These calculated values have been blurred a little, so none is exact

Calculations on N_C-V_Si in 4H-silicon carbide [P6₃mc] with approximate DFT-HSE06 (remark: N_C–v_Si can rearrange into a lower defect) yield a (-1/0) defect level above the top of the valence band of 1.21 eV. Calculations on a V_N center in β-silicon nitride with approximate DFT-HSE06 yield a (+1/+3) defect level above the top of the valence band of -0.16 eV.